Approximate values: calculated results with some random noise added.

For the migration barrier ΔEm in all three dimensions (upper limit) of the Ti–vacancy pair moving on the Ni sublattice in nickel monosilicide (Pnma, orthorhombic) (remark: The lowest form has the vacancy as far from the guest as the definition allows, so they may repel, and be kept together only by the definition), approximate r²SCAN yields 2.56 eV.
According to approximate HSE06, the complex binding energy (> 0 is attractive) for B_{Si}′ + In_{Si}^{×} + h⁺ -> (B_{Si}–In_{Si})^{×} for the (B_{Si} + In_{Si}) complex in diamond cubic silicon equals about 0.6 eV.
With the approximate r2SCAN+rVV10 functional, the work of interfacial separation for Im-3m Mo(110) on P-4m2 Si3Ge(112) [diamond structure (110)] (remark: this method failed a lab check: work of separation) works out to 4.01 J/m².
Next is Cd on In's site next to a vacancy of In in zinc-blende InP (F-43m) (remark: Cd_In–v_In(0) can rearrange into a lower defect; the host may rearrange around Cd_In–v_In(0); Cd_In–v_In can rearrange into a lower defect; v_In(0) can rearrange into a lower defect; the host may rearrange around v_In(0); v_In can rearrange into a lower defect), where approximate HSE06 puts the complex binding energy (> 0 is attractive) for neutral pair from neutral constituents at 2.3 eV.
Our approximate HSE06 with spin–orbit coupling estimate of the conduction-band edge of In0.3125Al0.6875As0.25Sb0.75 above that of AlSb for the interface of AlSb with In0.3125Al0.6875As0.25Sb0.75 on GaSb(001) is about 0.12 eV.
In the approximate r2SCAN (VASP, relaxed, k points: 4, spin orbit: False) description of the antimony impurity in a cavity of the amorphous Zr0.50Si0.50 overlayer at its contact with the silicon substrate (site 2, neighbouring 4 Zr and 5 Si, sample 2), the shift in the Schottky barrier for electrons is -0.04 eV.
Property: impurity segregation energy (interface minus bulk Si0.5Ge0.5); system: In replacing Ge or Si at the interface between Si0.5Ge0.5 and the Si(110) substrate (0.6×10¹⁴ per cm²) (remark: the alloy is an ordered stand-in); approximate r²SCAN value: about 0.01 eV.
In this work, the E(As site, 1st atomic layer of GaAs) − E(main interface site) for N substituting for As or P at the In0.5Ga0.5P/GaAs(001) interface (1.56×10¹⁴ per cm²) at the approximate r²SCAN level is 0.13 eV.
Entry for N in place of Ge or Si at the interface of Si0.5Ge0.5 on Ge(001) (1.55×10¹⁴ per cm²) (remark: another sort of site lies lower; the alloy is an ordered stand-in): approximate r²SCAN segregation energy from bulk Ge = about -0.42 eV.
Checked the approximate r2SCAN+rVV10 work of interfacial separation for a film of cubic YMg (110) on trigonal SiO2 (10-10) (remark: this method failed a lab check: work of separation) and got 2.9 J/m².
[approximate HSE06 with spin–orbit coupling] The E_seg (bulk → site) for B for Si in plane 3 (site 4, with 4 Si as neighbours) at a contact of amorphous Ti0.50Si0.50 on Si, sample 14 is about -0.65 eV.
Here the highest transition state energy for dopant hopping for the Nb–vacancy pair moving on the Ti sublattice in titanium carbide (Fm-3m, rock-salt) (remark: The search reached its limit of time before it had tried every likely hop, so a lower path is likelier than usual; The C atoms round a vacancy of Ti can bond to each other in many ways, of which a search meets only some) is given by approximate r²SCAN as about 6.3 eV.
Within the approximate r²SCAN approximation, the conduction-band edge of Si0.5Ge0.5 above that of Si for the Si0.5Ge0.5/Si(111) heterointerface (remark: the alloy is an ordered stand-in) takes the value about 0.06 eV.
The approximate r²SCAN prediction for the grain boundary segregation free energy of Ta with Pd in solid solution (600 K) is about -0.64 eV.
The approximate HSE06 result for the charge-state transition level (+/0) referenced to the VBM of F on O's site next to a vacancy of Zr in HfZrO4 (Pc, an ordered alloy) (remark: F_O–v_Zr(+1) can rearrange into a lower defect; the host may rearrange around F_O–v_Zr(+1); the host may rearrange around F_O–v_Zr(0); F_O–v_Zr can rearrange into a lower defect) is 1.45 eV.
